Estimated by a model fitted to DFT

formula; symmetry; case; functional; result
Si; -; cobalt at an interstitial site neighboring a substitutional carbon atom; ML-hybrid DFT (HSE06); binding energy (positive if they attract) (C_Si(0) + Co_i(+1) → C_Si–Co_i(+1)) -0.11 eV
HfSiO4; I41/amd; hafnium-site zinc neighboring oxygen-site arsenic; ML-predicted hybrid DFT (HSE06); binding energy (positive if they attract) (Fermi level at mid-gap) 0.37 eV
4H-SiC; P63mc; silicon on the carbon site neighboring carbon-site potassium; ML-hybrid DFT (HSE06); binding energy (positive if they attract) (Fermi level at the valence band's top) 0.78 eV
alpha-quartz SiO2; P3221; silicon-site antimony neighboring oxygen-site nitrogen; ML-predicted hybrid DFT (HSE06); binding energy (positive if they attract) (N_O(-1) + Sb_Si(+1) → N_O–Sb_Si(0)) 2.6 eV
ferroelectric orthorhombic HfO2; -; oxygen self-interstitial neighboring hafnium-site silver; surrogate hybrid DFT (HSE06); binding energy (positive if they attract) (Ag_Hf(-2) + O_i(0) → Ag_Hf–O_i(-2)) 0.74 eV
2H-WS2; P63/mmc; C on S's site next to I on S's site; ML-predicted hybrid DFT (HSE06); binding energy (positive if they attract) (C_S(-2) + I_S(+1) → C_S–I_S(-1)) 1.12 eV
cadmium telluride CdTe; -; hydrogen at an interstitial site neighboring fluorine at an interstitial site; ML-predicted hybrid DFT (HSE06); binding energy (positive if they attract) (between neutral defects) 2.03 eV
ordered Hf0.5Zr0.5O2; Pc; hafnium-site yttrium neighboring hafnium-site scandium, long-range-ordered alloy; ML-hybrid DFT (HSE06); binding energy (positive if they attract) (Sc_Hf(-1) + Y_Hf(-1) → Sc_Hf–Y_Hf(-2)) -0.15 eV
cuprite (Cu2O); -; carbon at an interstitial site neighboring copper-site tungsten; estimated hybrid DFT (HSE06); binding energy (positive if they attract) (W_Cu(0) + C_i(-1) → W_Cu–C_i(-1)) 1.85 eV
beta-Ga2O3; -; manganese at an interstitial site neighboring gallium-site beryllium; estimated hybrid DFT (HSE06); binding energy (positive if they attract) (Be_Ga(-1) + Mn_i(+3) → Be_Ga–Mn_i(+2)) 2.38 eV
indium gallium zinc oxide InGaZnO4; P2/m; vacant indium site neighboring indium-site boron, long-range-ordered alloy; surrogate hybrid DFT (HSE06); binding energy (positive if they attract) (B_In(0) + v_In(-2) → B_In–v_In(-2)) 0.73 eV
zinc-blende GaSb; F-43m; Re on Ga's site next to interstitial Cu; surrogate hybrid DFT (HSE06); binding energy (positive if they attract) (Fermi level at the valence band's top) -0.1 eV
diamond (C); -; chromium at an interstitial site neighboring a substitutional nitrogen atom; ML-estimated hybrid DFT (HSE06); binding energy (positive if they attract) (Fermi level at mid-gap) 2.3 eV
alpha-Al2O3; R-3c; Be on Al's site next to La on Al's site; surrogate hybrid DFT (HSE06); binding energy (positive if they attract) (Be_Al(0) + La_Al(0) → Be_Al–La_Al(0)) 0.95 eV
Si2N2O; Cmc21; Sb on Si's site next to interstitial H; surrogate hybrid DFT (HSE06); binding energy (positive if they attract) (Sb_Si(+1) + H_i(-1) → Sb_Si–H_i(0)) 2.58 eV
2H-WSe2; P63/mmc; copper at an interstitial site neighboring tungsten-site rhenium; ML-predicted hybrid DFT (HSE06); binding energy (positive if they attract) (Re_W(+1) + Cu_i(+1) → Re_W–Cu_i(+2)) -0.39 eV
CuAu-I ordered InGaAs2; P-4m2; Sn on Ga's site next to Sr on Ga's site, an ordered alloy; ML-predicted hybrid DFT (HSE06); binding energy (positive if they attract) (Sn_Ga(+1) + Sr_Ga(-1) → Sn_Ga–Sr_Ga(0)) 0.22 eV
gallium arsenide GaAs; -; arsenic-site silicon neighboring gallium-site lithium; ML-estimated hybrid DFT (HSE06); binding energy (positive if they attract) (Fermi level at the valence band's top) 0.67 eV
tetragonal SrTiO3; I4/mcm; manganese at an interstitial site neighboring oxygen-site nitrogen; ML-hybrid DFT (HSE06); binding energy (positive if they attract) (N_O(-1) + Mn_i(+3) → N_O–Mn_i(+2)) 0.69 eV
cubic BAs; F-43m; As on B's site next to Zr on B's site; ML-estimated hybrid DFT (HSE06); binding energy (positive if they attract) (As_B(0) + Zr_B(+1) + e⁻ → As_B–Zr_B(0)) 0.24 eV
monoclinic ZrO2; P21/c; Fe on Zr's site next to W on Zr's site; ML-hybrid DFT (HSE06); binding energy (positive if they attract) (Fe_Zr(-2) + W_Zr(+1) → Fe_Zr–W_Zr(-1)) 0.59 eV
magnesium oxide MgO; -; oxygen-site nitrogen neighboring magnesium-site iron; ML-hybrid DFT (HSE06); binding energy (positive if they attract) (Fe_Mg(+1) + N_O(+1) → Fe_Mg–N_O(+2)) 0.16 eV
zinc-blende InP; F-43m; vacancy of In next to interstitial C; ML-hybrid DFT (HSE06); binding energy (positive if they attract) (Fermi level at the conduction band's bottom) 1.99 eV
β-Si3N4; P63/m; nitrogen divacancy; ML-estimated hybrid DFT (HSE06); binding energy (positive if they attract) (v_N(+1) + v_N(+3) → v_N–v_N(+4)) -0.97 eV
c-In2O3; -; nickel at an interstitial site neighboring fluorine at an interstitial site; ML-hybrid DFT (HSE06); binding energy (positive if they attract) (Fermi level at the host's own trapped hole's level) 0.06 eV
wurtzite BeO; -; vacant beryllium site neighboring oxygen-site nitrogen; ML-estimated hybrid DFT (HSE06); binding energy (positive if they attract) (N_O(0) + v_Be(0) → N_O–v_Be(0)) 2.8 eV
gallium nitride GaN; -; carbon at an interstitial site neighboring gallium-site phosphorus; ML-predicted hybrid DFT (HSE06); binding energy (positive if they attract) (P_Ga(+2) + C_i(-1) → P_Ga–C_i(+1)) 2.18 eV
2H-MoS2; -; fluorine at an interstitial site neighboring sulfur-site iodine; ML-hybrid DFT (HSE06); binding energy (positive if they attract) (between neutral defects) 1.92 eV
aluminum nitride AlN; -; aluminum-site zirconium neighboring nitrogen-site oxygen; ML-estimated hybrid DFT (HSE06); binding energy (positive if they attract) (Fermi level at mid-gap) -0.6 eV
hexagonal GeO2; -; vanadium at an interstitial site neighboring chromium at an interstitial site; surrogate hybrid DFT (HSE06); binding energy (positive if they attract) (Fermi level at the host's own trapped hole's level) -1.76 eV
h-BN; -; nitrogen-site chlorine neighboring boron on the nitrogen site; ML-estimated hybrid DFT (HSE06); binding energy (positive if they attract) (B_N(0) + Cl_N(+2) → B_N–Cl_N(+2)) 0.45 eV
zinc telluride ZnTe; -; zinc on the tellurium site neighboring zinc-site hafnium; ML-hybrid DFT (HSE06); binding energy (positive if they attract) (between neutral defects) 0.74 eV